Machine-learning estimates, not calculations

With ML-predicted r²SCAN+rVV10, we obtain for Fd-3m C (111) covered by P63/mmc Be (10-11) (remark: this method failed a lab check: work of separation) an ideal work of separation of 4.98 J/m2.
Calculations on P4132 Nb3Al2C (100) covered by P6/mmm YB2 (10-11) with ML-predicted r²SCAN+rVV10 yield an ideal work of separation of 3.93 J/m2.
Calculations on P-3m1 Sc2C(0001) on Fm-3m CrN(100) with ML-predicted r²SCAN+rVV10 (remark: this method failed a lab check: work of separation) yield an ideal work of separation of 2.89 J/m2.
With ML-predicted r²SCAN+rVV10, we obtain for I4/mmm TiAl3 (112) covered by P6/mmm BaAg5 (11-21) an ideal work of separation of 1.97 J/m2.
Calculations on I4/mmm TiH2(101) on I-42d MgGeAs2(110) with ML-predicted r²SCAN+rVV10 (remark: this method failed a lab check: work of separation) yield an ideal work of separation of 1.2 J/m2.
Calculations on Im-3m W(110) on P63/mmc GaSe(0001) with ML-predicted r²SCAN+rVV10 (remark: this method failed a lab check: work of separation) yield an ideal work of separation of 0.95 J/m2.
With ML-predicted r²SCAN+rVV10, we obtain for F-43m TbNiSb (100) covered by Fd-3m PrMg2 (100) (remark: this method failed a lab check: work of separation) an ideal work of separation of 2.36 J/m2.
Calculations on Fm-3m VN (100) covered by P63/mmc Zr (10-11) with ML-predicted r²SCAN+rVV10 yield an ideal work of separation of 3.46 J/m2.
With ML-predicted r²SCAN+rVV10, we obtain for Fm-3m GeTe (100) covered by P4/mmm CuAu (001) (remark: this method failed a lab check: work of separation) an ideal work of separation of 1.92 J/m2.
With ML-predicted r²SCAN+rVV10, we obtain for Im-3m W(110) on I4/mcm TiSb2(101) an ideal work of separation of 3.58 J/m2.
Calculations on Pm-3m NdCd(111) on Fm-3m CoSi2(110) with ML-predicted r²SCAN+rVV10 yield an ideal work of separation of 2.87 J/m2.
Calculations on R-3c Ni3C (10-14) covered by Fm-3m HfC (100) with ML-predicted r²SCAN+rVV10 yield an ideal work of separation of 3.43 J/m2.
Calculations on Pnma GeSe (100) covered by Immm Na2PtO2 (011) with ML-predicted r²SCAN+rVV10 yield an ideal work of separation of 0.52 J/m2.
With ML-predicted r²SCAN+rVV10, we obtain for Pm-3m LaB6(111) on P63/mmc WB2(0001) an ideal work of separation of 3.94 J/m2.
With ML-predicted r²SCAN+rVV10, we obtain for R-3m PdCoO2 (01-12) covered by Fm-3m Rh2P (111) an ideal work of separation of 1.88 J/m2.
With ML-predicted r²SCAN+rVV10, we obtain for I41/a CaMoO4 (001) covered by Im-3m Cs (110) (remark: this method failed a lab check: work of separation) an ideal work of separation of 0.65 J/m2.
Calculations on P63/mmc Nb2GaC(0001) on C2/c BiO2(100) with ML-predicted r²SCAN+rVV10 (remark: this method failed a lab check: work of separation) yield an ideal work of separation of 5.17 J/m2.
With ML-predicted r²SCAN+rVV10, we obtain for R-3c LaCuO3 (01-12) covered by Cmcm YGe3 (010) an ideal work of separation of 6.65 J/m2.
Calculations on Pnma PtSi (100) covered by Pmmn Ag3Sn (021) with ML-predicted r²SCAN+rVV10 yield an ideal work of separation of 1.94 J/m2.
Calculations on P-3m1 Hf2N2S (0001) covered by R-3m CuCrO2 (1-102) with ML-predicted r²SCAN+rVV10 yield an ideal work of separation of 1.55 J/m2.
Calculations on Pnma ScAlO3 (100) covered by P213 PtAl (110) with ML-predicted r²SCAN+rVV10 (remark: this method failed a lab check: work of separation) yield an ideal work of separation of 2.05 J/m2.
Calculations on Fm-3m Na2Te (111) covered by C2/c LaNbO4 (010) with ML-predicted r²SCAN+rVV10 yield an ideal work of separation of 0.39 J/m2.
With ML-predicted r²SCAN+rVV10, we obtain for C2/m TaAs2 (20-1) covered by P63/mmc Hf2S (10-12) an ideal work of separation of 3.55 J/m2.
With ML-predicted r²SCAN+rVV10, we obtain for Fm-3m Pb (100) covered by Fm-3m ThN (100) an ideal work of separation of 1.51 J/m2.
With ML-predicted r²SCAN+rVV10, we obtain for P213 ZrOS (100) covered by P42/ncm AuBr (001) an ideal work of separation of 0.6 J/m2.
With ML-predicted r²SCAN+rVV10, we obtain for R-3 MnTiO3 (01-12) covered by P-3m1 Ba5Ta4O15 (0001) an ideal work of separation of 0.82 J/m2.
Calculations on Im-3m W(110) on R-3m Bi2GeTe4(0001) with ML-predicted r²SCAN+rVV10 (remark: this method failed a lab check: work of separation) yield an ideal work of separation of 1.9 J/m2.
Calculations on Pnma LaGaO3 (100) covered by Fm-3m Co2FeSi (110) with ML-predicted r²SCAN+rVV10 (remark: this method failed a lab check: work of separation) yield an ideal work of separation of 2 J/m2.
With ML-predicted r²SCAN+rVV10, we obtain for I41/amd Sn(100) on I4/mcm Mo2B(211) an ideal work of separation of 2.57 J/m2.
With ML-predicted r²SCAN+rVV10, we obtain for P41212 SiO2 (100) covered by I4/mcm Mo5Ge3 (110) (remark: this method failed a lab check: work of separation) an ideal work of separation of 2.61 J/m2.
With ML-predicted r²SCAN+rVV10, we obtain for Tl (0001) on top of B-terminated NbB2 (0001) (remark: this method has passed no lab check, and failed one on pairs that react) an ideal work of separation of 1.52 J/m2.
Calculations on Cmcm Hf3AlN (010) covered by Fd-3m HfW2 (110) with ML-predicted r²SCAN+rVV10 yield an ideal work of separation of 4.46 J/m2.